# Surrogate-model predictions for possibly hypothetical materials

[ML-DFT (r2SCAN)] Mg₄VO₅ [I4/mmm, #139], (114) facet: ionization potential (IP) = 1.92 eV
[ML-DFT (r2SCAN)] BeAl2GeN4 [I-42m], (102) surface: ionization potential (IP) = 5.50 eV
[ML-r2SCAN+rVV10] amorphous Al₀.₅₂Si₀.₂₉B₀.₁₂Na₀.₀₇O₁.₅₈ (remark: a learned potential made the glass): density (d) = 2.58 g/cm^3
[ML-DFT (r2SCAN)] Ni₄B₃/AlN(101̄0) stack: energy per unit interface area = 2.17 J m-2
[ML-DFT (r2SCAN)] La₂AgAl₂ [C2/c, #15]: predicted bandgap = 0.00 eV
[ML-r2SCAN0] Nd₈GeHf₇O₂₈ [Cm, #8]: formation energy from the elements = -3.71 eV per atom
[ML-hybrid DFT (HSE06)] amorphous Se₀.₄₇As₀.₄₂Ge₀.₀₇S₀.₀₄ (remark: a learned potential made the glass): predicted band gap Eg excluding band-tail states = 2.17 eV
[ML-r2SCAN+rVV10] amorphous Sb33As25Se42 (remark: a learned potential made the glass): energy of formation = -0.07 eV per atom
[ML-r2SCAN+U] Ir2O3F [Cmce]: predicted bandgap = 0.00 eV
[ML-DFT (r2SCAN)] La15InRu12 [I4/mmm]: predicted bandgap = 0.00 eV
[ML-r2SCAN+U] Ba₃Sr₃Ti₄In₄O₁₈ [P6₃/mmc, #194]: predicted bandgap = 1.73 eV
[ML-DFT (r2SCAN)] IrAu2 [Imma]: bulk resistivity at room temperature = 12.1 μΩ-cm
[ML-hybrid DFT (HSE06)] Ca₅Ga₂Sb₆ [Pbam, #55], carbon incorporated on the antimony sublattice (remark: further charges may be stable): (0/−) acceptor level above the valence band = 0.00 eV
[an ML model of a learned potential] amorphous S₀.₃₈Ge₀.₃₅Ga₀.₂₇: mass per unit volume = 3.95 g/cm^3
[ML-DFT (r2SCAN)] SrLaZn₂Ga₆ [I4̄m2, #119], (107) facet: work function φ = 3.86 eV
[ML-DFT (r2SCAN)] CsSr₁₄Ru₉O₄₁ [R3̄m, #166]: plasma frequency = 0.40 eV
[ML-DFT (r2SCAN)] ScGaO [I4/mmm, #139]: shear modulus = 38.1 GPa
[ML-hybrid DFT (HSE06)] Sc₆Se₂S [P2₁/c, #14]: predicted bandgap = 0.00 eV
[an ML model of a learned potential] amorphous Lu25As7S68: mass per unit volume = 4.15 g/cm^3
[ML-DFT (r2SCAN)] Y₄Si₂O₇N₂ [P6₃/mmc, #194]: shear modulus = 75 GPa
[ML-DFT (r2SCAN)] Zn₂(NO₄)(OH) [P1̄, #2], neutral oxygen-site vacancy, O-rich limit: formation energy = 1.55 eV
[ML-RPBE] TiTc2Te [Fm-3m], (111) surface: RPBE ΔE_ads(*H) = -0.69 eV
[ML-DFT (r2SCAN)] Ni₃Ga₂Al₂ [R3̄m, #166]: predicted bandgap = 0.00 eV
[ML-r2SCAN, from the Fermi surface] Cu₅Si₄MoPd₄ [Pm3̄m, #221]: mean plasma frequency = 4.16 eV
[ML-r2SCAN+rVV10] PtRhSn [F4̄3m, #216]: predicted bandgap = 0.00 eV
[ML-HSE06 with spin–orbit coupling] In₀.₃₇₅Ga₀.₆₂₅As₀.₈₇₅Sb₀.₁₂₅/InP heterojunction on InAs(110) (remark: this method failed a lab check): barrier height for electrons going from In₀.₃₇₅Ga₀.₆₂₅As₀.₈₇₅Sb₀.₁₂₅ to InP = 0.35 eV
[ML-r2SCAN+rVV10 with HSE06 band edges] Co(0001) on ScPO4(100) (zircon structure): φBn = 2.21 eV
[ML-DFT (r2SCAN)] Nb5Si3 on InAlP2(001): energy per unit interface area = 0.74 J m-2
[ML-DFT (r2SCAN)] Ba₃CdSb₂O₉ [P3̄m1, #164]: static dielectric constant = 21.1
[ML-DFT (r2SCAN)] Ag2TiV2S6 [C2/m], (201) surface: ionization potential (IP) = 5.52 eV
[ML-HSE06, on the structure from r2SCAN] BaZn4O5 [Cmc21]: high-frequency dielectric constant (HSE06) = 3.75
[ML-r2SCANh] TiScSbO6 [Cc]: static dielectric constant = 23.3